# Learned estimates of DFT results for known or invented materials

formula & theory & remark & result \\
\hline
In0.125Al0.8125Ga0.0625Sb/In0.1875Al0.8125Sb on AlSb(001) & ML-HSE06 + SOC & this method failed a lab check & conduction band offset ΔE_c (positive if lower in In0.125Al0.8125Ga0.0625Sb) 0.01 eV \\
Al0.6875Ga0.3125P/Al0.75Ga0.25As heterojunction on a (110) Ge substrate & ML-HSE06 + SOC & this method failed a lab check & conduction band offset ΔE_c (positive if lower in Al0.6875Ga0.3125P) 0.27 eV \\
In0.0625Ga0.9375Sb/AlAs0.6875Sb0.3125 heterojunction on a (001) AlAs0.25Sb0.75 substrate & ML-HSE06 + SOC & this method failed a lab check & conduction band offset ΔE_c (positive if lower in In0.0625Ga0.9375Sb) -0.01 eV \\
InAs0.375P0.625/GaAs0.5Sb0.5 on InP(001) & ML-HSE06 + SOC & this method failed a lab check & conduction band offset ΔE_c (positive if lower in InAs0.375P0.625) 0.34 eV \\
InP/In0.75Ga0.25As heterojunction on a (001) InAs substrate & ML-HSE06 + SOC & this method failed a lab check & conduction band offset ΔE_c (positive if lower in InP) -0.45 eV \\
In0.125Al0.5625Ga0.3125N/In0.125Ga0.875N heterojunction on a (0001) GaN substrate & ML-HSE06 + SOC & this method failed a lab check & conduction band offset ΔE_c (positive if lower in In0.125Al0.5625Ga0.3125N) -0.61 eV \\
In0.125Al0.875P/ZnS0.625Te0.375 heterojunction on a (001) AlAs0.375P0.625 substrate & ML-HSE06 + SOC & this method failed a lab check & conduction band offset ΔE_c (positive if lower in In0.125Al0.875P) 0.34 eV \\
CdSe0.3125Te0.6875/In0.625Ga0.375As0.4375Sb0.5625 heterojunction on a (001) GaSb substrate & ML-HSE06 + SOC & this method failed a lab check & conduction band offset ΔE_c (positive if lower in CdSe0.3125Te0.6875) -0.32 eV \\
InAs0.875Sb0.125/Al0.75Ga0.25Sb heterojunction on a (001) GaSb substrate & ML-HSE06 + SOC & this method failed a lab check & conduction band offset ΔE_c (positive if lower in InAs0.875Sb0.125) 1.39 eV \\
CdSe/AlSb on GaAs(110) & ML-HSE06 + SOC & this method failed a lab check & conduction band offset ΔE_c (positive if lower in CdSe) 0.62 eV \\
Hg0.125Mg0.875S0.9375Te0.0625/CdS on Si0.5Ge0.5(001) & ML-HSE06 + SOC & this method failed a lab check & conduction band offset ΔE_c (positive if lower in Hg0.125Mg0.875S0.9375Te0.0625) -0.74 eV \\
In0.4375Ga0.5625As0.9375Sb0.0625/InAs0.5P0.5 on InP(001) & ML-HSE06 + SOC & this method failed a lab check & conduction band offset ΔE_c (positive if lower in In0.4375Ga0.5625As0.9375Sb0.0625) 0.07 eV \\